{"formula": "trigonal BiGaTeO6", "sg": "P312", "case": "chromium atom occupying a gallium lattice site (CrGa)", "xc": "ML-DFT-HSE06", "remark": "further charges may be stable", "trap level Et − Ev (+/0) [eV]": 0.49}
{"formula": "tetragonal palladium sulfide", "sg": "P4_2/m", "case": "fluorine atom occupying a sulfur lattice site (FS)", "xc": "ML-r2SCAN with HSE06 band edges", "remark": "further charges may be stable", "trap level Et − Ev (+/0) [eV]": 0.80}
{"formula": "monoclinic thallium cobalt hafnium sulfide (TlCoHfS3)", "sg": "P2_1/m", "case": "lead atom occupying a thallium lattice site (PbTl)", "xc": "ML-DFT-HSE06", "remark": "further charges may be stable", "trap level Et − Ev (+/0) [eV]": 1.36}
{"formula": "rhombohedral selenium trioxide", "sg": "R-3c", "case": "nitrogen atom occupying an oxygen lattice site (NO)", "xc": "ML-DFT-HSE06", "remark": "further charges may be stable", "trap level Et − Ev (+/0) [eV]": 1.23}
{"formula": "orthorhombic gadolinium aluminum oxide (Gd3AlO6)", "sg": "Cmc2_1", "case": "zirconium atom occupying a gadolinium lattice site (ZrGd)", "xc": "ML-DD-RSH-CAM", "remark": "further charges may be stable", "trap level Et − Ev (+/0) [eV]": 6.20}
{"formula": "orthorhombic mercury beryllium selenide (HgBeSe2)", "sg": "Pna2_1", "case": "beryllium self-interstitial (Be_{i})", "xc": "ML-DD-RSH-CAM", "remark": "further charges may be stable", "trap level Et − Ev (+/0) [eV]": 1.92}
{"formula": "tetragonal terbium niobate", "sg": "I4_1/amd", "case": "terbium self-interstitial (Tb_{i})", "xc": "ML-r2SCAN with HSE06 band edges", "remark": "further charges may be stable; 4f levels left out", "trap level Et − Ev (+/0) [eV]": 4.61}
{"formula": "orthorhombic potassium strontium tin telluride (K2SrSnTe4)", "sg": "P2_12_12", "case": "vacancy on the tin sublattice (VSn)", "xc": "ML-r2SCAN+rVV10 with HSE06 band edges", "remark": "further charges may be stable", "trap level Et − Ev (+/0) [eV]": 0.67}